Estimates for ideal, clean interfaces

Formula & Method & Work of interfacial separation [J/m²] \\
\hline
Pm-3m FeRh(110) on Fm-3m Cu(111) & ML-predicted r2SCAN+rVV10 & 3.63 \\